A fitted model's guesses for real and hypothetical materials (not first-principles results).

[ML-DFT (r2SCAN)] AsMgCo4 (C2/m): plasma frequency = 3.75 eV
[ML-DFT (r2SCAN)] Y2Ti2Nb3 (Fmm2): plasma frequency = 2.79 eV
[ML-DFT (r2SCAN)] CaMnAl3 (I-4m2): plasma frequency = 3.49 eV
[ML-DFT (r2SCAN)] CoPd2RuPt18Rh2 (P4/mmm): plasma frequency = 5.14 eV
[ML-DFT (r2SCAN)] Nb14AlAu (Cmmm): plasma frequency = 4.61 eV
[ML-DFT (r2SCAN)] Sr2Cu4Sn9W9Au (P-6m2): plasma frequency = 2.48 eV
[ML-DFT (r2SCAN)] Y9Sc3Ti4O24 (P-4m2): plasma frequency = 0.94 eV
[ML-DFT (r2SCAN)] Sc2HfAg4 (Cmmm): plasma frequency = 3.50 eV
[ML-DFT (r2SCAN)] Cr4InC2S (P-6m2): plasma frequency = 1.99 eV
[ML-DFT (r2SCAN)] Zr6PdSb2 (P-62m): plasma frequency = 3.22 eV
[ML-DFT (r2SCAN)] BaZr2Ta5Ga6 (I4/mcm): plasma frequency = 2.54 eV
[ML-DFT (r2SCAN)] Y2In3Rh (Pmn21): plasma frequency = 3.07 eV
[ML-r2SCAN, from the Fermi surface] HfAuMg (Cmmm): mean plasma frequency = 4.34 eV
[ML-DFT (r2SCAN)] Ta3Zn9Si2 (Immm): plasma frequency = 3.66 eV
[ML-DFT (r2SCAN)] Ba8CuAg2 (C2/m): plasma frequency = 1.57 eV
[ML-DFT (r2SCAN)] BiNi5Sn2 (Immm): plasma frequency = 4.25 eV
[an ML model of the bands' velocities (r2SCAN, with PBEsol's spin-orbit correction)] SrAu2Zn2 (P4/nmm): plasma energy in r2SCAN = 4.97 eV
[ML-DFT (r2SCAN)] La2CuNi3 (I4/mmm): plasma frequency = 3.38 eV
[ML-DFT (r2SCAN)] CaMg15Sc3Ga9Ni (Pnma): plasma frequency = 2.48 eV
[ML-DFT (r2SCAN)] La3Rh3Sb4 (P3212): plasma frequency = 1.79 eV
[ML-DFT (r2SCAN)] Rb2Nd3O6 (P3m1): plasma frequency = 0.88 eV
[ML-DFT (r2SCAN)] CaMg2Pt2 (R-3m): plasma frequency = 5.00 eV
[ML-DFT (r2SCAN)] HfSi2Au (P4mm): plasma frequency = 4.44 eV
[ML-DFT (r2SCAN)] Ti2Mn6V3GeO3 (Cmcm): plasma frequency = 2.14 eV
[ML-r2SCAN+rVV10, from the Fermi surface] tin ditelluride (SnTe2) (Fm-3m): mean plasma frequency = 4.56 eV
[ML-DFT (r2SCAN)] SrPd5 (P6/mmm): plasma frequency = 4.56 eV
[ML-DFT (r2SCAN)] InTiWN2 (P4mm): plasma frequency = 4.44 eV
[ML-DFT (r2SCAN)] Co2Ru (Cmcm): plasma frequency = 4.62 eV
[ML-DFT (r2SCAN)] Y4Zn5FeCoRh9 (P312): plasma frequency = 2.80 eV
[ML-DFT (r2SCAN)] YPd4Zr (Pn-3m): plasma frequency = 4.21 eV
[ML-DFT (r2SCAN)] Sr9Ca6In15Cu5Pd10 (R3m): plasma frequency = 3.00 eV
[ML-DFT (r2SCAN)] CaRhIn6 (P4/mmm): plasma frequency = 5.10 eV